Machine-learning estimates, not calculations

We ran surrogate r2SCAN+rVV10 on the CsCl-type TbMg(110)/β-Mg₂Si(110) interface (remark: this method failed a lab check: work of separation) and found that its W_sep is 1.53 J/m².
When the body-centered cubic Mo(110)/tetragonal InGaP₂(100) [zincblende (110)] interface is calculated with surrogate r2SCAN+rVV10 (remark: this method failed a lab check: work of separation), the W_sep is 2.96 J/m².
We ran surrogate r2SCAN+rVV10 on the cubic LaH₂(111)/rutile-type RuO₂(110) interface and found that its W_sep is 4.16 J/m².
We ran surrogate r2SCAN+rVV10 on the cubic LaH₂(111)/monoclinic Ta₆S(001) interface and found that its W_sep is 2.1 J/m².
We ran surrogate r2SCAN+rVV10 on P63/mmc Re(10-10) on Pm-3m VRh3(110) and found that its W_sep is 5.06 J/m².
When the tetragonal Pd₄S(100)/monoclinic As₂Te₃(001) interface is calculated with surrogate r2SCAN+rVV10 (remark: this method failed a lab check: work of separation), the W_sep is 2 J/m².
We ran surrogate r2SCAN+rVV10 on the hexagonal Sr(0001)/hexagonal Ru₇B₃(0001) interface and found that its W_sep is 2.81 J/m².
We ran surrogate r2SCAN+rVV10 on P63/mmc Sr(0001) on P-3m1 Ac2O3(0001) (remark: this method failed a lab check: work of separation) and found that its W_sep is 0.92 J/m².